Approximate values: calculated results with some random noise added.

Question: For S hopping between interstitial positions in GaN (charge state 0), what is the (0 0 1) in-plane migration barrier in approximate HSE06? Answer: 1.61 eV.
In the approximate r2SCAN description of N hopping between interstitial positions in tetragonal ZrO2 (charge state -3) (remark: With this defect the whole of the smaller supercell can distort from the tetragonal structure, and fall in r2SCAN by 1.6 eV; The lowest form's or the saddle's largest moves, in the smaller cell and then in HSE06, add up to over 0.8 Å, so HSE06's value is less sure), the three-dimensional migration energy is about 0.86 eV.
The approximate HSE06 result for the three-dimensional migration energy of Cl hopping between interstitial positions in fluorite-type CaF2 (charge state +1) is about 1.2 eV.
Approximate r2SCAN puts the (0 0 1) in-plane migration barrier for diffusion of the Si_Co-V_Co complex in hcp Co at about 0.76 eV.
Approximate r2SCAN three-dimensional migration energy for Al hopping between interstitial positions in bixbyite In2O3 (charge state +3): 1.67 eV.
With exchange and correlation described by approximate HSE06, the three-dimensional migration energy for Cl hopping between interstitial positions in wurtzite BeO (charge state -1) is about 2.13 eV.
Based on approximate HSE06, the three-dimensional migration energy for Pt hopping between interstitial positions in 3C-SiC (charge state +2) is estimated at 2.02 eV.
Question: For Zn hopping between interstitial positions in β-Si3N4 (charge state +2) (remark: The lowest form's or the saddle's largest moves, in the smaller cell and then in HSE06, add up to over 0.8 Å, so HSE06's value is less sure), what is the ΔE_m ([0 0 1] direction) in approximate r2SCAN? Answer: 0.03 eV.
Result for Ag hopping between interstitial positions in rhombohedral AlLaO3 (charge state +1), approximate r2SCAN level, three-dimensional migration energy: about 1.40 eV.
Approximate HSE06 predicts the ΔE_m ([0 1 0] direction) for Ti migration by the interstitial mechanism in InGaZnO4 (P2/m, ordered crystalline, charge +4) (remark: In r2SCAN a form with the displaced host atom further from the guest, or the host further rearranged, lies up to 0.9 eV below the lowest compact form) to be about 1.00 eV.
Going by approximate r2SCAN, the ΔE_m ([0 1 0] direction) for Sn migration by the interstitial mechanism in YF3 (Pnma, orthorhombic, charge 0) should be 0.88 eV.
Using approximate r2SCAN, we find that the three-dimensional migration energy for diffusion of the Pt_Co-V_Co complex in fluorite-type CoSi2 is 2.93 eV.
